{"compound": "amorphous Sn42Mg35In23 oxide", "method": "ML-r2SCAN+rVV10", "remark": "a learned potential made the glass", "formation energy E_f [eV per atom]": -2.09}
{"compound": "a-Ta44Ti40B16", "method": "ML-r2SCAN", "remark": "a learned potential made the glass", "formation energy E_f [eV per atom]": -0.03}
{"compound": "amorphous As76In24 oxide", "method": "ML-r2SCAN+rVV10", "remark": "a learned potential made the glass", "formation energy E_f [eV per atom]": -1.62}
{"compound": "melt-quenched amorphous 74.7SiO2-20.5Al2O3-4.8ZnO (mol%)", "method": "ML-r2SCAN+rVV10", "remark": "a learned potential made the glass", "formation energy E_f [eV per atom]": -2.97}
{"compound": "melt-quenched amorphous Al0.78Y0.22O1.072N0.285", "method": "ML-r2SCAN+rVV10", "remark": "a learned potential made the glass", "formation energy E_f [eV per atom]": -2.93}
{"compound": "melt-quenched amorphous Hf0.55Ge0.45O1.634N0.244", "method": "ML-r2SCAN+rVV10", "remark": "a learned potential made the glass", "formation energy E_f [eV per atom]": -2.59}
{"compound": "amorphous In57Hf43 oxide", "method": "ML-r2SCAN+rVV10", "remark": "a learned potential made the glass", "formation energy E_f [eV per atom]": -2.68}
{"compound": "melt-quenched amorphous 71.2TiO2-10.7Nb2O5-15.8TeO2-2.3Ta2O5 (mol%)", "method": "ML-r2SCAN+rVV10", "remark": "a learned potential made the glass", "formation energy E_f [eV per atom]": -2.90}
{"compound": "amorphous Si43Al30Hf27 oxide", "method": "ML-r2SCAN+rVV10", "remark": "a learned potential made the glass", "formation energy E_f [eV per atom]": -3.21}
{"compound": "amorphous Zr59La28Ca13 oxide", "method": "ML-r2SCAN+rVV10", "remark": "a learned potential made the glass", "formation energy E_f [eV per atom]": -3.67}
{"compound": "melt-quenched amorphous As51Ge11Se38", "method": "ML-r2SCAN+rVV10", "remark": "a learned potential made the glass", "formation energy E_f [eV per atom]": -0.02}
{"compound": "amorphous Ta62Hf19Al19 oxide", "method": "ML-r2SCAN+rVV10", "remark": "a learned potential made the glass", "formation energy E_f [eV per atom]": -3.18}
{"compound": "melt-quenched amorphous 71Nb2O5-29Y2O3 (mol%)", "method": "ML-r2SCAN+rVV10", "remark": "a learned potential made the glass", "formation energy E_f [eV per atom]": -3.14}
{"compound": "amorphous Fe75Si15B10", "method": "ML-r2SCAN", "remark": "a learned potential made the glass", "formation energy E_f [eV per atom]": -0.03}
{"compound": "amorphous Zr41Si40P19 oxide", "method": "ML-r2SCAN+rVV10", "remark": "a learned potential made the glass", "formation energy E_f [eV per atom]": -3.11}
{"compound": "amorphous Ag28Se42Te30", "method": "ML-r2SCAN+rVV10", "remark": "a learned potential made the glass", "formation energy E_f [eV per atom]": 0.02}